Machine-learning estimates, not calculations

SiC, Ti_C + V_C complex with charge -1, 3C
functional: ML-predicted HSE06
energy barrier for diffusion (excluding formation): 4.76 eV

GaSb [F-43m], vanadium migration by the interstitial mechanism, zinc-blende, charge 0
functional: surrogate r²SCAN
migration barrier: 0.91 eV

TiSi2, K_Ti + V_Ti complex, C54
functional: ML-estimated r2SCAN
migration barrier: 3.49 eV

Si2N2O, interstitial Pt atom, q = +2, orthorhombic
functional: surrogate r2SCAN
migration barrier: 0.85 eV

BAs [F-43m], migration of interstitial Ni, zinc-blende, charge +1
functional: surrogate r2SCAN
migration barrier: 1.27 eV

TiN, Cr_N bound to a nearest-neighbour N vacancy, rock-salt
functional: ML-predicted r2SCAN
migration barrier: 3.84 eV

C [Fd-3m], Zn on interstitial sites carrying total charge 0, diamond-cubic
functional: surrogate r2SCAN
activation energy for migration: 1.71 eV

ZnO, Ni in interstitial configuration in charge state 0, wurtzite
functional: ML-r2SCAN
diffusion barrier: 0.74 eV

fcc Rh, vacancy-assisted Nb on Rh sites (with V_Rh)
functional: ML-estimated r2SCAN
long-range migration barrier: 1.82 eV

Y2O3 [Ia-3], Se_O–V_O pair with charge 0, bixbyite
functional: ML-estimated HSE06
migration enthalpy: 3.07 eV

ZnS [F-43m], +1 state of Ta in interstitial configuration, zinc-blende
functional: ML-estimated HSE06
kinetic barrier to long-range diffusion: 1.23 eV

InGaAs2 [P-4m2], interstitial W, q = +4, ordered zinc-blende
functional: ML-r2SCAN
energy barrier for diffusion (excluding formation): 1.37 eV

ZnSe [F-43m], migration of interstitial carbon, zinc-blende, charge -2
functional: ML-estimated r2SCAN
energy barrier for diffusion (excluding formation): 1.01 eV

CaF2, Pt interstitial [0], fluorite-type
functional: ML-r2SCAN
migration barrier: 1.09 eV

MgO [Fm-3m], P hopping via vacancies, rock-salt, on O's site, paired with a vacancy of O, charge -1
functional: ML-r2SCAN
long-range migration barrier: 5.03 eV

Al2O3 [R-3c], interstitial Au diffusion, corundum, charge +3
functional: estimated r2SCAN
activation energy for migration: 2.66 eV

monoclinic ZrO2, Fe in interstitial configuration in charge state +2
functional: ML-predicted r2SCAN
migration barrier: 3.1 eV

InP, Cl_P + V_P complex in the +3 charge state, zinc-blende
functional: ML-estimated r2SCAN
energy barrier for diffusion (excluding formation): 2.23 eV

SiO2, Au interstitial in the +3 charge state, α-quartz
functional: ML-r2SCAN
migration barrier: 0.58 eV

cuprite Cu2O, interstitial Fe atom with charge +1
functional: ML-predicted r2SCAN
hopping barrier for long-range diffusion: 0.44 eV

SnO, +2 state of diffusing Ag interstitials, tetragonal
functional: surrogate r2SCAN
rate-limiting migration barrier: 0.55 eV

BeO [P63mc], copper migration by the interstitial mechanism, wurtzite, charge +2
functional: estimated r2SCAN
migration barrier: 1.1 eV

YOF, Nb_Y bound to a nearest-neighbour Y vacancy carrying total charge -1, rhombohedral
functional: ML-r2SCAN
energy barrier for diffusion (excluding formation): 3.49 eV

WSe2, Ba in interstitial configuration, q = +2, bulk 2H
functional: surrogate r2SCAN
migration barrier: 1.63 eV

rhombohedral LaAlO3, S interstitial, q = -2
functional: estimated HSE06
migration barrier: 1.25 eV

hcp Ti, Se(Ti) diffusing via V(Ti)
functional: estimated r2SCAN
migration enthalpy: 0.96 eV

orthorhombic YF3, mobile interstitial Be, q = +2
functional: ML-estimated r2SCAN
rate-limiting migration barrier: 0.97 eV

Ga2O3, diffusing Si interstitials in charge state +2, β-phase
functional: ML-estimated r2SCAN
diffusion barrier: 1.07 eV

LiTaO3, Ru(i) carrying total charge 0, rhombohedral
functional: surrogate HSE06
energy barrier for diffusion (excluding formation): 1.22 eV

hcp Ru, H substituting Ru and migrating via a Ru vacancy
functional: ML-predicted r2SCAN
migration barrier: 1.18 eV

rock-salt TiC, C-site Ge with an adjacent C vacancy
functional: estimated r2SCAN
kinetic barrier to long-range diffusion: 4.59 eV

In2O3, interstitial Sb atom in the -1 charge state, bixbyite
functional: surrogate r2SCAN
rate-limiting migration barrier: 1.33 eV